Surrogate-model predictions

{"formula": "Ti(0001) deposited on NbC(110)", "xc": "ML-estimated r2SCAN+rVV10", "remark": "this method has passed no lab check, and failed one on pairs that react", "W_sep [J/m2]": 5.5}
{"formula": "Pm-3m Ca3BiN(110)/P42/mnm SnO2(110) junction", "xc": "ML-estimated r2SCAN+rVV10", "W_sep [J/m2]": 1.8}
{"formula": "Fm-3m ScSe(100)/Pnma CaSnO3(010) junction", "xc": "ML-estimated r2SCAN+rVV10", "remark": "this method failed a lab check: work of separation", "W_sep [J/m2]": 2.6}
{"formula": "Pnma PbBi2S4(001) on I-42d CdSnP2(110)", "xc": "ML-estimated r2SCAN+rVV10", "W_sep [J/m2]": 0.9}
{"formula": "I4mm BaSrTi2O6(110) [perovskite (100)]/Pm-3m KTaO3(100) junction", "xc": "ML-estimated r2SCAN+rVV10", "W_sep [J/m2]": 1.2}
{"formula": "Pm-3m HoTl(111)/Pm-3m TiIr3(111) junction", "xc": "ML-estimated r2SCAN+rVV10", "W_sep [J/m2]": 3.5}
{"formula": "P63/mmc Ti2InN(0001)/R-3m NaHoS2(10-14) junction", "xc": "ML-estimated r2SCAN+rVV10", "remark": "this method failed a lab check: work of separation", "W_sep [J/m2]": 1.9}
{"formula": "P6/mmm NbB2(0001)/Im-3m K(110) junction", "xc": "ML-estimated r2SCAN+rVV10", "W_sep [J/m2]": 1.4}
{"formula": "Pm-3m YPt3(110)/Fm-3m PbS(100) junction", "xc": "ML-estimated r2SCAN+rVV10", "remark": "this method failed a lab check: work of separation", "W_sep [J/m2]": 2.1}
{"formula": "Fm-3m Ac(110) on P63/mmc Be(0001)", "xc": "ML-estimated r2SCAN+rVV10", "W_sep [J/m2]": 2.1}
{"formula": "Pnma TiSi(001)/Fm-3m Rb2O(110) junction", "xc": "ML-estimated r2SCAN+rVV10", "remark": "this method failed a lab check: work of separation", "W_sep [J/m2]": 1.5}
{"formula": "Pm-3m TmMg(100)/F-43m TiPtSn(100) junction", "xc": "ML-estimated r2SCAN+rVV10", "remark": "this method failed a lab check: work of separation", "W_sep [J/m2]": 3}
{"formula": "P-6m2 MoP(10-11)/C2/c MgGeO3(110) junction", "xc": "ML-estimated r2SCAN+rVV10", "remark": "this method failed a lab check: work of separation", "W_sep [J/m2]": 1.2}
{"formula": "Fm-3m Al(111)/Fm-3m PaN(100) junction", "xc": "ML-estimated r2SCAN+rVV10", "W_sep [J/m2]": 2}
{"formula": "Pm-3n V3Sn(110)/P4/nmm BaHI(001) junction", "xc": "ML-estimated r2SCAN+rVV10", "remark": "this method failed a lab check: work of separation", "W_sep [J/m2]": 0.7}
{"formula": "Im-3m Ra(110)/Cmcm VB(010) junction", "xc": "ML-estimated r2SCAN+rVV10", "W_sep [J/m2]": 1.9}
{"formula": "I-4 Zr3Te(110)/R3m BaTiO3(11-20) junction", "xc": "ML-estimated r2SCAN+rVV10", "remark": "this method failed a lab check: work of separation", "W_sep [J/m2]": 2.5}
{"formula": "Fm-3m Ni(111)/F-43m InSb(100) junction", "xc": "ML-estimated r2SCAN+rVV10", "remark": "this method failed a lab check: work of separation", "W_sep [J/m2]": 2.3}
{"formula": "F-43m SiC(110)/Fm-3m CaF2(110) junction", "xc": "ML-estimated r2SCAN+rVV10", "W_sep [J/m2]": 1.3}
{"formula": "Fm-3m Pt(100)/I4/mmm Y2BiO2(101) junction", "xc": "ML-estimated r2SCAN+rVV10", "W_sep [J/m2]": 2.6}
{"formula": "I4/m Ti5Te4(110)/Cmcm CaTi2O4(001) junction", "xc": "ML-estimated r2SCAN+rVV10", "W_sep [J/m2]": 0.9}
{"formula": "Pm-3m BaNbO3(100) on Pm-3m RuAl(110)", "xc": "ML-estimated r2SCAN+rVV10", "W_sep [J/m2]": 2.4}
{"formula": "Pm-3m TmTl(111)/Fm-3m MgSe(100) junction", "xc": "ML-estimated r2SCAN+rVV10", "remark": "this method failed a lab check: work of separation", "W_sep [J/m2]": 1}
{"formula": "I4/mcm Mo2B(001)/Amm2 KNbO3(010) junction", "xc": "ML-estimated r2SCAN+rVV10", "remark": "this method failed a lab check: work of separation", "W_sep [J/m2]": 1.8}